Surrogate-model predictions

Formula; Method; Remark; W_sep [J/m^2]
C2/m CuAl(001)/P6_3/mmc boron nitride (0001); estimated r²SCAN+rVV10; this method failed a lab check: work of separation; 0.49
P6/mmm SrPd5(10-10)/Pm-3m ThRh3(110); estimated r²SCAN+rVV10; -; 3.8
P6_3/m Nb3S4(10-10)/P-3m1 hafnium diselenide (0001); estimated r²SCAN+rVV10; this method failed a lab check: work of separation; 1.04
Fm-3m vanadium dihydride (111)/I4/mmm Y2BiO2(103); estimated r²SCAN+rVV10; -; 1.24
R-3m SrZrN2(10-14) on P63mc ZnO(10-10); estimated r²SCAN+rVV10; -; 1.48
Fd-3m YNi2(111) on P4/mmm MnAl(201); estimated r²SCAN+rVV10; -; 3.18
Fm-3m hafnium nitride (100)/Imm2 copper germanium telluride (010); estimated r²SCAN+rVV10; -; 1.07
P6_3/mcm Hf5Ge3(10-10)/Pbcn calcium metaniobate (100); estimated r²SCAN+rVV10; this method failed a lab check: work of separation; 0.79
Fm-3m cobalt disilicide (110)/C2/c bismuth vanadate (010); estimated r²SCAN+rVV10; this method failed a lab check: work of separation; 1.22
Imma BaAg2(011)/I4_1md niobium phosphide (001); estimated r²SCAN+rVV10; -; 1.91
Pnma molybdenum trioxide (100)/Fm-3m rubidium sulfide (110); estimated r²SCAN+rVV10; -; 0.58
C2/m tantalum diantimonide (10-1)/C2/m tantalum ditelluride (20-1); estimated r²SCAN+rVV10; -; 0.46